Machine-learning estimates, not calculations

* film of Fm-3m gold (110) on Fm-3m potassium hexachlorostannate (110): ML-estimated r²SCAN+rVV10 (remark: this method failed a lab check: work of separation) work of separation 0.3 J/m²
* Im-3m W(110) on Cmcm VB(001): ML-estimated r²SCAN+rVV10 work of separation 5.6 J/m²
* film of I4/mcm Ta2Ni (110) on R-3c aluminum fluoride (0001): ML-estimated r²SCAN+rVV10 (remark: this method failed a lab check: work of separation) work of separation 1.6 J/m²
* film of Pnma titanium monosilicide (210) on Fm-3m lanthanum (111): ML-estimated r²SCAN+rVV10 work of separation 2.4 J/m²
* film of Pm-3m iron rhodium (111) on Fd-3m YNi2 (100): ML-estimated r²SCAN+rVV10 work of separation 3.8 J/m²
* film of P6_3/mmc trititanium aluminide (0001) on P-6m2 tungsten mononitride (10-10): ML-estimated r²SCAN+rVV10 work of separation 4 J/m²
* film of P6_3/mmc trititanium aluminide (0001) on Pm-3m neodymium hexaboride (111): ML-estimated r²SCAN+rVV10 work of separation 3.8 J/m²
* film of Pm-3m TiIr3 (100) on P4_2/ncm gold(I) iodide (001): ML-estimated r²SCAN+rVV10 (remark: this method failed a lab check: work of separation) work of separation 1.3 J/m²
* film of C2/c gadolinium niobate (010) on I4/mmm Ca2ZnN2 (110): ML-estimated r²SCAN+rVV10 work of separation 0.7 J/m²
* film of Fm-3m dirhodium phosphide (111) on R-3m Ti5Al2C3 (0001): ML-estimated r²SCAN+rVV10 work of separation 4.6 J/m²
* film of Pmn2_1 copper zinc silicon sulfide (010) on R-3m RbSmO2 (0001): ML-estimated r²SCAN+rVV10 work of separation 0.3 J/m²
* Pnnm PtGe2(101) on I-4 Ni3P(110): ML-estimated r²SCAN+rVV10 work of separation 2.3 J/m²
* film of Fm-3m platinum (111) on R-3m aluminum carbide (0001): ML-estimated r²SCAN+rVV10 (remark: this method failed a lab check: work of separation) work of separation 2.4 J/m²
* I41/amd Sn(100) on Cmcm NaAlF4(010): ML-estimated r²SCAN+rVV10 (remark: this method failed a lab check: work of separation) work of separation 0.2 J/m²
* film of P6_3/mmc titanium silicon carbide (10-12) on P4_2/mnm zinc fluoride (100): ML-estimated r²SCAN+rVV10 (remark: this method failed a lab check: work of separation) work of separation 2.1 J/m²
* film of Fm-3m diiridium phosphide (110) on Pnma antimony selenide (101): ML-estimated r²SCAN+rVV10 (remark: this method failed a lab check: work of separation) work of separation 1.5 J/m²
* film of P2_13 PtAl (110) on Cmcm scandium digermanide (010): ML-estimated r²SCAN+rVV10 work of separation 3.1 J/m²
* film of P-3m1 Co2AlSi2 (0001) on Cmcm yttrium monosilicide (111): ML-estimated r²SCAN+rVV10 work of separation 2.6 J/m²
* film of Pm-3m LuPd (100) on Pnma Sr3SiO (010): ML-estimated r²SCAN+rVV10 (remark: this method failed a lab check: work of separation) work of separation 1.4 J/m²
* film of Pm-3m Na3OCl (110) on R-3m RbNdSe2 (10-14): ML-estimated r²SCAN+rVV10 work of separation 0.7 J/m²
* film of P6_3/mmc holmium (10-11) on Pm-3n Mo3Ga (111): ML-estimated r²SCAN+rVV10 work of separation 3.8 J/m²
* film of P4/mmm BaNb7O9 (001) on Ibam Ba2ZnAs2 (010): ML-estimated r²SCAN+rVV10 (remark: this method failed a lab check: work of separation) work of separation 0.8 J/m²
* film of P6_3/mmc Zr2InN (0001) on F-43m copper(I) iodide (110): ML-estimated r²SCAN+rVV10 (remark: this method failed a lab check: work of separation) work of separation 1.9 J/m²
* film of P6_3/mmc samarium (0001) on P4/nmm lanthanum copper oxyselenide (101): ML-estimated r²SCAN+rVV10 (remark: this method failed a lab check: work of separation) work of separation 1.9 J/m²
* film of Fm-3m aluminum (111) on Fm-3m lithium fluoride (100): ML-estimated r²SCAN+rVV10 (remark: this method failed a lab check: work of separation) work of separation 0.3 J/m²
* film of Pmmm potassium aurate (010) on P-4m2 InGaP2 (100) [zincblende (110)]: ML-estimated r²SCAN+rVV10 work of separation 0.3 J/m²
* film of Cmcm yttrium monosilicide (111) on Cmcm Hf3AlN (001): ML-estimated r²SCAN+rVV10 work of separation 2.5 J/m²
* film of Fm-3m PtIn2 (111) on I4/m Zr5Te4 (110): ML-estimated r²SCAN+rVV10 work of separation 0.9 J/m²
* film of P4_2/mnm iridium oxide (110) on Fd-3m PrMg2 (100): ML-estimated r²SCAN+rVV10 work of separation 5.2 J/m²
* film of Pm-3m SrHg (100) on I-42d CuPN2 (110): ML-estimated r²SCAN+rVV10 (remark: this method failed a lab check: work of separation) work of separation 2.9 J/m²
* film of P6_3/mmc Ti2GaN (0001) on Pm-3n Nb3Pt (110): ML-estimated r²SCAN+rVV10 work of separation 5.1 J/m²
* zirconium (0001)/wolframite-structured magnesium tungstate (010): ML-estimated r²SCAN+rVV10 (remark: this method failed a lab check: a work of adhesion's change between two substrates) work of separation 2.3 J/m²